The following values are all machine-learning estimates of the named functional's results, rather than calculations or measurements. Some random noise has been added.

For reference, the surrogate HSE06 pair stabilization energy (energy saved by combining two neutral defects into a neutral complex) for the Li_Si substitutional defect with one vanadium atom in an interstitial position as its nearest neighbour in silicon is about 3.0 eV.
If surrogate r2SCAN is used for the Ta(110)/LiYF4(101) (scheelite structure) junction incorporating 1 ML of Cl (remark: not checked against measurements), the resulting work of separation is about 0.3 J/m2.
Here the segregation energy (dopant energy at the best interface site minus that inside the semiconductor) for Ga occupying one Si site at the interface between amorphous TaYO4 and Si(001) (remark: an idealized interface; a learned potential made the glass) is given by surrogate r2SCAN as 0.0 eV.
For an extra F atom between lattice sites bound to a cluster of two Sb substituted next to a vacancy in silicon (remark: all defects neutral), the interstitial trapping energy at the surrogate HSE06 level of theory is 2.6 eV.
The surrogate HSE06 prediction for the pair binding energy of a pair of adjacent defects in SiGe (F-43m) comprising W at a site normally held by Ge and Co occupying one Si site (remark: all defects neutral) is about 1.20 eV.
Question: For one W atom in an interstitial position sitting between the MgGa2 (relaxed from COD 1523559) film and the Ge(001) surface (remark: an idealized interface), what is the interface segregation energy (lowest-energy interface site minus semiconductor bulk site) in surrogate r2SCAN? Answer: -2.99 eV.
System: Au(001)/MgGa2O4(001) (spinel structure) with F impurities at 1.2e15 cm⁻² between film and substrate (remark: not checked against measurements); functional: surrogate r2SCAN; relaxed work of separation: 0.9 J/m².
Q: What is the surrogate r2SCAN dopant segregation energy for one P atom in place of a host Si atom at the junction of Mo2C and SiGe(001) (remark: an idealized interface)? A: -1.6 eV.
For the pair binding strength (energy by which the neutral pair lies below its separate neutral constituents) for Sc on the Ge sublattice directly beside one Br atom in place of a host O atom in rutile GeO2, the surrogate HSE06 value is 3.45 eV.
Going by surrogate HSE06, the incremental interstitial binding energy for a single Ag interstitial attached to the dopant-decorated vacancy Ga2V in Ge (remark: all defects neutral) should be 3.15 eV.
What does surrogate HSE06 give for the pair dissociation energy (energy needed to split the neutral pair into isolated neutral defects) of the P-on-Si substitution and interstitial Na on neighbouring sites in SiGe, ordered as zinc blende (the real alloy is random)? 0.5 eV.
Method: surrogate HSE06; property: binding energy; structure: the first-neighbour pair formed by Co at a site normally held by In and La occupying one In site in zinc-blende InP (remark: all defects neutral); value: about 0.0 eV.
Here the pair stabilization energy (energy saved by combining two neutral defects into a neutral complex) for Pd occupying one W site as a nearest neighbour of an added vanadium atom on top of the layer in monolayer WS2 is given by surrogate HSE06 as about 5.3 eV.
